Machine-learning estimates, not calculations

ML-predicted r²SCAN+rVV10 predicts that Ta(110) on a B-terminated aluminium diboride-type MgB₂(101̄4) substrate (remark: this method has passed no lab check, and failed one on pairs that react) has a W_sep of 3.42 J/m2.
ML-predicted r²SCAN+rVV10 predicts that P4/nmm BiOF(001) with a Fd3̄m YIr₂(111) overlayer (remark: this method failed a lab check: work of separation) has a W_sep of 1.57 J/m2.
ML-predicted r²SCAN+rVV10 predicts that Fm3̄m Ar(111) with a Fm3̄m Pb(111) overlayer (remark: this method failed a lab check: work of separation) has a W_sep of 0.17 J/m2.
ML-predicted r²SCAN+rVV10 gives CoAl(110) on a rock salt-type ScN(001) substrate (remark: this method failed its lab check) a W_sep of 1.66 J/m2.
ML-predicted r²SCAN+rVV10 gives I4/m Nb₅Se₄(110) with a Pm3̄m NdZn(110) overlayer a W_sep of 1.64 J/m2.
ML-predicted r²SCAN+rVV10 predicts that P6₃/mmc Ho(101̄0) with a P2₁/m MoTe₂(001) overlayer has a W_sep of 1.67 J/m2.
ML-predicted r²SCAN+rVV10 predicts that Cmcm AgCuS(010) on P2/c InTaO4(010) has a W_sep of 0.72 J/m2.
ML-predicted r²SCAN+rVV10 gives Cmcm Ca₃VN₃(001) with a Pnma BaI₂(001) overlayer a W_sep of 0.71 J/m2.